Compound, Symmetry, Case, Theory, Remark, Result
Ni17Te31, P3m1, -, ML-r2SCAN+rVV10, -, predicted band gap E_g 0.00 eV
"LaAl0.5Lu0.5O3/LaAl0.75In0.25O3, coherently strained to (001)-oriented LaAl0.75In0.25O3", -, -, an ML model of a dielectric-dependent hybrid + spin-orbit coupling, this method failed a lab check, valence band offset of LaAl0.5Lu0.5O3 with respect to LaAl0.75In0.25O3 0.28 eV
Ba3Sc2O5Se, P4/mmm, "Ba_i diffusion, ion charge: 2, path: the easiest", ML-HSE06 on a learned potential's paths, -, migration energy 0.18 eV
Ti16PtSi31, P2_1/c, -, ML-DFT-r2SCAN, -, formation energy -0.57 eV atom⁻¹
amorphous Hf0.7Sn0.3O2/GaN interface, -, -, ML-r2SCAN with hybrid band edges, a learned potential made the glass; this method failed a lab check, conduction band offset of Hf0.7Sn0.3O2 with respect to GaN 0.61 eV
CaLaCuS3, Pnma, "S vacancy, in the growth that favours it most", ML-r2SCAN+rVV10 with HSE06 band edges, further charges may be stable, formation energy for E_F in the middle of the band gap 2.54 eV
Si0.84375Ge0.15625/Ge on Si0.75Ge0.25(001), -, -, ML-HSE06 + spin-orbit coupling, this method failed a lab check, conduction band offset of Ge with respect to Si0.84375Ge0.15625 0.43 eV
Tb2SnIr2O13, C2/m, -, ML-r2SCAN+rVV10, -, low-frequency dielectric constant 17.8
PtGeSe(010)/tetragonal ZrO2(101) heterojunction, -, -, ML-r2SCAN+rVV10 with HSE06 band edges, -, valence band offset of PtGeSe with respect to ZrO2 2.39 eV
"GaAs/In0.625Al0.375As0.8125Sb0.1875, coherently strained to (001)-oriented GaAs", -, -, ML-HSE06 + spin-orbit coupling, this method failed a lab check, conduction band offset of In0.625Al0.375As0.8125Sb0.1875 with respect to GaAs -0.09 eV
Ba2InHfO6, P4mm, -, ML-DFT-r2SCAN, -, modulus of elasticity in shear 66 GPa
CoAl(110)/YVO4(100) (zircon type), -, -, ML-r2SCAN+rVV10, this method failed a lab check, separation work 0.92 J/m^2